ML-r2SCAN meta-GGA gives the amorphous SiO2/HfO2 interface modified by an oxide layer of 50 at.% V and 50 at.% Zr on a cation basis (remark: a learned potential made the glass; this method failed a lab check; the HfO2 is largely crystalline) a ΔVt of -0.164 V.
ML-r2SCAN meta-GGA predicts that an amorphous SiO2/HfO2 stack with an oxide layer whose cations are 50% promethium and 50% lanthanum at a combined areal density of 3.6×10¹⁴ cm⁻² (remark: a learned potential made the glass; this method failed a lab check; the HfO2 is largely crystalline) has a ΔVt of -0.607 V.